Every entry in this file is a machine-learned estimate of what the listed functional would return, not a calculated or measured result. Some random noise has been added.

For the Ni (fcc)/SiGe(110) interface with an interstitial H atom (remark: an idealized interface), ML-predicted r2SCAN gives the interface segregation energy (referenced to the dopant inside the semiconductor, negative if the best interface site attracts it) as -1.64 eV.
The minimum segregation energy (interface minus semiconductor interior, at the most favourable site) for Ta5B6 (relaxed from COD 1511648) on Si(110) with substitutional P at the interface (remark: an idealized interface), according to ML-predicted r2SCAN, is about -1.0 eV.
With the ML-predicted HSE06 functional, the pairwise binding energy for a defect pair in monoclinic HfO2 with Mo at an interstitial site next to the Bi_O substitutional defect (remark: all defects neutral) works out to 3.2 eV.
For a vacancy left by a missing N atom adjacent to the Cr_N substitutional defect in orthorhombic Si2N2O, the ML-predicted HSE06 neutral binding energy (referenced to the two isolated neutral defects, positive if pairing is favoured) is 2.4 eV.
With exchange and correlation described by ML-predicted HSE06, the defect-defect binding energy for a defect pair in C with a single Cl atom replacing C next to Ni at an interstitial site (remark: all defects neutral) is 3.6 eV.
This section concerns the 1NN complex of an extra W atom between lattice sites with interstitial W in germanium, whose pair binding strength (energy by which the neutral pair lies below its separate neutral constituents) in ML-predicted HSE06 is 1.66 eV.
The ML-predicted HSE06 data give the neutral-pair binding energy (positive when the pair is more stable than its separate neutral parts) for monolayer MoS2 with the H adatom sitting right next to a single Re atom replacing Mo as about 1.5 eV.
Note that the ML-predicted HSE06 complex binding energy (sum of the two neutral formation energies minus that of the neutral pair) for one Na atom in place of a host In atom with the Bi-on-O substitution as its nearest neighbour in InGaZnO4 (P2/m) is about 3.1 eV.
Within the ML-predicted HSE06 approximation, the binding energy for a pair of adjacent defects in zinc-blende ZnS comprising W substituting for Zn and an extra Nb atom between lattice sites (remark: all defects neutral) takes the value 2.64 eV.
The ML-predicted r2SCAN number for the best-site segregation energy of the Mo_i defect at the interface that Si(001) forms with Zr5Ge3 (remark: an idealized interface) is -2.19 eV.
